Learned estimates of DFT results for possibly hypothetical materials:

ML-r2SCAN run on amorphous Mg-Ti-Te (34 at.% Ti and 11 at.% Te, balance Mg) (remark: a learned potential made the glass) finished: density = 3.11 g/cm³
ML-r2SCAN+rVV10 run on amorphous Si80La16Ga4 oxynitride with 35% N (remark: a learned potential made the glass) finished: density = 3.47 g/cm³
ML-r2SCAN+rVV10 run on amorphous Sb-Zn-Te (31 at.% Zn and 18 at.% Te, balance Sb) (remark: a learned potential made the glass) finished: density = 5.92 g/cm³
ML-r2SCAN+rVV10 run on amorphous aluminum niobium oxide (Al0.6Nb0.4O1.9) (remark: a learned potential made the glass) finished: density = 3.95 g/cm³
ML-r2SCAN+rVV10 run on amorphous zinc magnesium tin oxide (Zn0.69Mg0.22Sn0.09O1.09) (remark: a learned potential made the glass) finished: density = 5.19 g/cm³
ML-r2SCAN run on amorphous Mo-Si-Ni (27 at.% Si and 24 at.% Ni, balance Mo) (remark: a learned potential made the glass) finished: density = 8.37 g/cm³
ML-r2SCAN+rVV10 run on amorphous tellurium silicon zirconium zinc oxide (Si/(Te+Si+Zr+Zn) = 0.18, Zr/(Te+Si+Zr+Zn) = 0.14, Zn/(Te+Si+Zr+Zn) = 0.05) (remark: a learned potential made the glass) finished: density = 4.94 g/cm³
ML-r2SCAN+rVV10 run on amorphous Te-S-In-Se (16 at.% S, 12 at.% In and 9 at.% Se, balance Te) (remark: a learned potential made the glass) finished: density = 5.35 g/cm³
ML-r2SCAN+rVV10 run on amorphous zirconium silicon lanthanum hafnium oxide (Zr0.35Si0.31La0.25Hf0.09O1.875) (remark: a learned potential made the glass) finished: density = 5.16 g/cm³
ML-r2SCAN+rVV10 run on amorphous Zr34.1Al5.1O30.4N30.4 (remark: a learned potential made the glass) finished: density = 5.35 g/cm³
ML-r2SCAN+rVV10 run on amorphous Sn-Ga-Zn-O (cation ratio Sn:Ga:Zn = 82:12:6) (remark: a learned potential made the glass) finished: density = 6.43 g/cm³
ML-r2SCAN+rVV10 run on amorphous Zn86In7Al7 oxide (remark: a learned potential made the glass) finished: density = 5.46 g/cm³
ML-r2SCAN+rVV10 run on amorphous bismuth zirconium oxide (Bi0.67Zr0.33O1.665) (remark: a learned potential made the glass) finished: density = 7.51 g/cm³
ML-r2SCAN+rVV10 run on amorphous tungsten aluminum silicon oxide (W0.47Al0.38Si0.15O2.28) (remark: a learned potential made the glass) finished: density = 4.43 g/cm³
ML-r2SCAN+rVV10 run on amorphous Zn40Sn23Si21Ga16 oxide (remark: a learned potential made the glass) finished: density = 5.05 g/cm³
ML-r2SCAN+rVV10 run on amorphous Zr68Si32 oxide (remark: a learned potential made the glass) finished: density = 4.45 g/cm³